Estimates for ideal, clean interfaces

Formula & Method & Remark & Work of separation [J/m²] \\
\hline
Ar(110)/TaRuSb(110) & estimated r²SCAN+rVV10 & - & 0.19 \\
Pd(100)/ZrTe(10-11) & estimated r²SCAN+rVV10 & - & 3.73 \\
cubic TaN(100)/Ca$_{3}$PN(100) & estimated r²SCAN+rVV10 & this method failed a lab check: work of separation & 1.56 \\
Pnma LaYO3(001) on I-42d CuInSe2(110) & estimated r²SCAN+rVV10 & - & 0.91 \\
PdSi(011)/Rh(100) & estimated r²SCAN+rVV10 & - & 4.43 \\
Pt$_{2}$Si(112)/TlBr(100) & estimated r²SCAN+rVV10 & this method failed a lab check: work of separation & 0.72 \\
LaRu$_{2}$(111)/HgIn(10-14) & estimated r²SCAN+rVV10 & - & 2.34 \\
Fm-3m Rh(100) on F-43m InSb(100) & estimated r²SCAN+rVV10 & this method failed a lab check: work of separation & 3.02 \\
Pt$_{3}$Sn(111)/Ta$_{2}$Si(112) stack & estimated r²SCAN+rVV10 & this method has passed no lab check, and failed one on pairs that react & 3.87 \\
LaPt$_{2}$(111)/Ti$_{2}$AlC(0001) & estimated r²SCAN+rVV10 & - & 3.45 \\
Fm-3m NbN(100) on Fd-3m Gd2Ti2O7(100) & estimated r²SCAN+rVV10 & this method failed a lab check: work of separation & 1.63 \\
Nb$_{3}$Sn(100)/SnO$_{2}$(110) & estimated r²SCAN+rVV10 & this method failed a lab check: work of separation & 2.55 \\